# Values estimated by a neural network for possibly hypothetical materials (not simulated directly)

Crystal; Method; Remark; Electron barrier [eV]
monolayer Sb2Te3 on CoSi2(110); ML-r2SCAN+rVV10 with HSE06 band edges; this method failed a lab check; -0.12
monolayer α-In2Se3 (tetrahedral In down) on Mg(0001); ML-r2SCAN+rVV10 with HSE06 band edges; this method failed a lab check; 0.07
1T-TaSe2/1L-arsenene contact; ML-r2SCAN+rVV10 with HSE06 band edges; this method failed a lab check; 1.26
CoSi2(111)/1L-h-BN contact; ML-r2SCAN+rVV10 with HSE06 band edges; this method failed a lab check; 3.82
PtTe/1L-MoSe2 contact; ML-r2SCAN+rVV10 with HSE06 band edges; this method failed a lab check; 1.01
monolayer MoTe2 on Sb(0001); ML-r2SCAN+rVV10 with HSE06 band edges; this method failed a lab check; 0.35
Sb(0001)/1L-SnSe2 contact; ML-r2SCAN+rVV10 with HSE06 band edges; this method failed a lab check; 0.13
Pt(100)/1L-arsenene contact; ML-r2SCAN+rVV10 with HSE06 band edges; this method failed a lab check; 0.92
Nb2CS2/1L-antimonene contact; ML-r2SCAN+rVV10 with HSE06 band edges; this method failed a lab check; 1.59
Sn(100)/1L-MoSi2N4 contact; ML-r2SCAN+rVV10 with HSE06 band edges; this method failed a lab check; 0.44
monolayer SnS2 on Ag(111); ML-r2SCAN+rVV10 with HSE06 band edges; this method failed a lab check; 0.13
monolayer PdSe2 on Ru(0001); ML-r2SCAN+rVV10 with HSE06 band edges; this method failed a lab check; 1.07
VN(100)/1L-SnS2 contact; ML-r2SCAN+rVV10 with HSE06 band edges; this method failed a lab check; 0.14
monolayer PdSe2 on In(001); ML-r2SCAN+rVV10 with HSE06 band edges; this method failed a lab check; 0.65
Tl(10-10)/1L-MoSe2 contact; ML-r2SCAN+rVV10 with HSE06 band edges; this method failed a lab check; 0.39
Sb(0001)/1L-BiOBr contact; ML-r2SCAN+rVV10 with HSE06 band edges; this method failed a lab check; -0.19
Co(0001)/1L-phosphorene contact; ML-r2SCAN+rVV10 with HSE06 band edges; this method failed a lab check; 0.57
HfTe2/1L-ZrNCl contact; ML-r2SCAN+rVV10 with HSE06 band edges; this method failed a lab check; 0.32
Cr(100)/1L-WS2 contact; ML-r2SCAN+rVV10 with HSE06 band edges; this method failed a lab check; 0.81
RuO2(110)/1L-MoSi2N4 contact; ML-r2SCAN+rVV10 with HSE06 band edges; this method failed a lab check; 1.49
NiSi2(111)/1L-MoSe2 contact; ML-r2SCAN+rVV10 with HSE06 band edges; this method failed a lab check; 0.70
Sb(01-12)/1L-PtTe2 contact; ML-r2SCAN+rVV10 with HSE06 band edges; this method failed a lab check; 0.56
Ag(110)/1L-WSSe (Se side down) contact; ML-r2SCAN+rVV10 with HSE06 band edges; this method failed a lab check; 0.64
TiSe2/1L-BiOI contact; ML-r2SCAN+rVV10 with HSE06 band edges; this method failed a lab check; 0.63
NbC(100)/1L-WSe2 contact; ML-r2SCAN+rVV10 with HSE06 band edges; this method failed a lab check; 0.35
monolayer MoSi2N4 on Nb2CS2; ML-r2SCAN+rVV10 with HSE06 band edges; this method failed a lab check; 1.90
1T-TaS2/1L-MoS2 contact; ML-r2SCAN+rVV10 with HSE06 band edges; this method failed a lab check; 1.06
AuAl2(111)/1L-SnS contact; ML-r2SCAN+rVV10 with HSE06 band edges; this method failed a lab check; 0.85
Td-MoTe2/1L-SnS2 contact; ML-r2SCAN+rVV10 with HSE06 band edges; this method failed a lab check; 0.27
Ti2CCl2/1L-Sb2Te3 contact; ML-r2SCAN+rVV10 with HSE06 band edges; this method failed a lab check; 0.23
NbC(100)/1L-Bi2Se3 contact; ML-r2SCAN+rVV10 with HSE06 band edges; this method failed a lab check; -0.89
Al(110)/1L-SnSe contact; ML-r2SCAN+rVV10 with HSE06 band edges; this method failed a lab check; 0.58